formula  symmetry  theory  bulk modulus K [GPa]
ZrCr₂GeSe₆  Fdd2, no. 43  ML-r2SCAN+rVV10  57
AuPd₆V  P4/mmm, no. 123  ML-r2SCAN  182
Hf4Bi2SbP  P-3m1  ML-r2SCAN  109
OsInSbO₆  Cmcm, no. 63  ML-r2SCAN+rVV10  212
Co₁₈PrLa₆Ca₂  P6/mmm, no. 191  ML-r2SCAN  82
Cd₁₂Na₂Se₂S₁₃  P1, no. 1  ML-r2SCAN+rVV10  50.6
RuMnSc  Imma, no. 74  ML-r2SCAN  128
Bi₄Nb₃ClO₁₃  P3₂21, no. 154  ML-r2SCAN+rVV10  73
Mo₁₂Se₁₃  I4/m, no. 87  ML-r2SCAN  45.1
CuNb3O8  P21/c  ML-PBEsol  135
CrNb4V2SiO20  Pm  ML-r2SCAN+rVV10  75
FeCr₁₄V  Cmmm, no. 65  ML-r2SCAN  112
Ag2InGaTe2S2  Pc  ML-r2SCAN  49.8
Pd₂MgB₂  P2₁/m, no. 11  ML-r2SCAN  151
Al₄Cu₇  Pnma, no. 62  ML-r2SCAN  141
Fe₃Mn₄Ti₂Se₃S₇  Cmme, no. 67  ML-r2SCAN  34.9